Machine-learning estimates for possibly hypothetical materials:

## Ba<sub>2</sub>CuInS<sub>4</sub> (P2<sub>1</sub>/c, No. 14), antisite Ba on the Cu sublattice
ML-r²SCAN with HSE06 band edges results
remark: further charges may be stable
(0/-1) thermodynamic transition level above the valence band edge: 2.27 eV

## RbSbO<sub>3</sub> (F222, No. 22)
ML-r2SCAN results
hole effective mass m<sub>p</sub>*: 8.8 m₀

## C15H17IO3 (P-1)
ML-r²SCAN+rVV10 results
shear modulus: 5.0 GPa

## CaMgSiS<sub>4</sub> (Pnma, No. 62)
ML-HSE06 results
predicted band gap E<sub>g</sub>: 4.14 eV

## BaMn2Si2 (I4/mmm)
ML-r2SCAN results
enthalpy of formation: -0.42 eV/atom

## Rb<sub>5</sub>Ag<sub>3</sub>SnSe<sub>12</sub>S<sub>3</sub> (P2<sub>1</sub>2<sub>1</sub>2<sub>1</sub>, No. 19)
ML-r²SCAN+rVV10 results
hole effective mass m<sub>p</sub>*: 3.8 m₀

## CaSnO<sub>3</sub> (001) covered by Cd (0001)
ML-r²SCAN+rVV10 with HSE06 band edges results
Schottky barrier to the conduction band: 0.65 eV

## Er<sub>2</sub>SiS<sub>5</sub> (P2<sub>1</sub>/c, No. 14)
ML-HSE06 results
remark: 4f levels left out
predicted band gap E<sub>g</sub>: 3.32 eV

## LaLu<sub>2</sub>Ga<sub>3</sub>O<sub>9</sub> (R3m, No. 160)
ML-HSE06 results
low-frequency dielectric constant: 23.2

## amorphous Si75Sn25 oxide
ML-r²SCAN+rVV10 results
remark: a learned potential made the glass
ρ: 3.14 g cm⁻³

## C (carbon) (P6<sub>3</sub>/mmc, No. 194), Si at infinite dilution
ML-r²SCAN+rVV10 results
solution energy relative to the elemental solute: 4.62 eV

## tetragonal NiF<sub>2</sub> (100)/cubic BAs (110) interface
ML-r²SCAN+rVV10 results
remark: this method failed a lab check
interfacial work of separation: 1.37 J/m^2

## RhW (Pm-3m, No. 221)
ML-r²SCAN, quasi-harmonic to first order results
average linear CTE at 300 K (r2SCAN): 6.8 ×10⁻⁶ K⁻¹

## Al<sub>4</sub>GeS<sub>4</sub> (Pa-3, No. 205)
ML-r²SCAN+rVV10 results
remark: without LO-TO splitting
highest optical phonon frequency at Γ: 493 cm⁻¹

## Hf<sub>18</sub>Mo<sub>8</sub>B<sub>3</sub> (C2/m, No. 12)
ML-r2SCAN results
plasma frequency: 1.94 eV

## Ge<sub>0.58</sub>W<sub>0.26</sub>Zn<sub>0.11</sub>Bi<sub>0.05</sub>O<sub>x</sub> glass
ML-r²SCAN+rVV10 results
remark: a learned potential made the glass
ρ: 4.74 g cm⁻³